# Machine-learning estimates for materials that may not exist (not first-principles results)

| Compound | Space group | Theory | Average linear thermal expansivity at T = 300 K [10⁻⁶/K] |
|---|---|---|---|
| monoclinic CaWO₄ | P2/c, no. 13 | ML-DFT-r2SCAN | 11.2 |